ML estimates for materials that may not exist (not first-principles results)

When a-Hf-Zr-La-O (cation ratio Hf:Zr:La = 53:27:20) is calculated with ML-r2SCAN meta-GGA (remark: a learned potential made the glass), the low-frequency dielectric constant is 21.7.
We ran ML-r2SCAN meta-GGA on amorphous Ge50In38Y12 oxide (remark: a learned potential made the glass) and found that its low-frequency dielectric constant is 12.3.
We ran ML-r2SCAN meta-GGA on amorphous magnesium-silicon-selenium (22 at.% Mg, 50 at.% Si and 28 at.% Se) (remark: a learned potential made the glass) and found that its low-frequency dielectric constant is 11.6.
We ran ML-r2SCAN meta-GGA on a-In22.1Ta13.2Zr7.2O11.5N46 (remark: a learned potential made the glass) and found that its low-frequency dielectric constant is 24.4.
When a-Zn-Zr-Sn-O (cation ratio Zn:Zr:Sn = 63:26:11) is calculated with ML-r2SCAN meta-GGA (remark: a learned potential made the glass), the low-frequency dielectric constant is 16.8.
We ran ML-r2SCAN meta-GGA on amorphous As64Ti29Sn7 oxide (remark: a learned potential made the glass) and found that its low-frequency dielectric constant is 12.0.
We ran ML-r2SCAN meta-GGA on amorphous Sn/Hf-doped ZnO (19 cation % Sn and 5 cation % Hf) (remark: a learned potential made the glass) and found that its low-frequency dielectric constant is 14.3.
We ran ML-r2SCAN meta-GGA on a-Al-Y-Zr-Bi-O (cation ratio Al:Y:Zr:Bi = 49:30:12:9) (remark: a learned potential made the glass) and found that its low-frequency dielectric constant is 15.1.
We ran ML-r2SCAN meta-GGA on amorphous Zn53Cu47 oxide (remark: a learned potential made the glass) and found that its low-frequency dielectric constant is 13.0.
We ran ML-r2SCAN meta-GGA on a-Zr-Ti-Bi-O (cation ratio Zr:Ti:Bi = 64:32:4) (remark: a learned potential made the glass) and found that its low-frequency dielectric constant is 25.7.
When amorphous silver-zirconium-tellurium-selenium (29 at.% Ag, 14 at.% Zr, 21 at.% Te and 36 at.% Se) is calculated with ML-r2SCAN meta-GGA (remark: a learned potential made the glass), the low-frequency dielectric constant is 22.4.
We ran ML-r2SCAN meta-GGA on amorphous P19As6Se75 (remark: a learned potential made the glass) and found that its low-frequency dielectric constant is 10.2.